Machine-learning estimates, not calculations

| Formula | System | Theory | Activation energy for migration [eV] |
|---|---|---|---|
| SiC | Zr_int carrying total charge +1, 3C | ML-estimated HSE06 | 1.97 |